Estimated by a model fitted to DFT

Crystal	Space group	System	Functional	Remark	Result
α-Al2O3	-	Ag_Al substitutional defect and Sn at a site normally held by Al side by side	ML-predicted HSE06	shallow levels aren't counted	+1/0 charge-state transition energy above the VBM 0.89 eV
monoclinic HfO2	P21/c	S on O's site next to interstitial vanadium (V, which isn't a vacancy)	estimated HSE06	shallow levels aren't counted	transition level ε(−2/−3) measured from the VBM 5.67 eV
4H-SiC	-	Al on the Si site paired with substitutional Pd on the C sublattice	ML-estimated HSE06	shallow levels aren't counted	energy of the +2/+1 transition above the valence band top 0.34 eV
monoclinic ZrO2	P21/c	first-neighbour pair formed by a single P atom replacing Zr and one Sc atom in place of a host Zr atom	ML-estimated HSE06	shallow levels aren't counted	transition level above valence band (+1/0) 0.71 eV
wurtzite GaN	P63mc	one H atom in an interstitial position directly beside a single Y atom replacing Ga	estimated HSE06	shallow levels aren't counted	E(+1/-1) − E_VBM 2.83 eV
monoclinic Ga2O3	-	N on O's site next to Te on O's site	ML-estimated HSE06	shallow levels aren't counted	transition level above valence band (+3/+2) 1.47 eV
BN	F-43m	As on B's site next to Zr on B's site	ML-predicted HSE06	shallow levels aren't counted	0/-1 level relative to the VBM 4.75 eV
diamond cubic Si	Fd-3m	first-neighbour pair formed by the Ag-on-Si substitution and the Ag_Si substitutional defect	ML-predicted HSE06	shallow levels aren't counted	position of the -1/-2 level above the VBM 1.05 eV
bixbyite Y2O3	-	Li_i-Ni_i pair	estimated HSE06	shallow levels aren't counted	location of ε(+3/+2) above the valence band edge 1.65 eV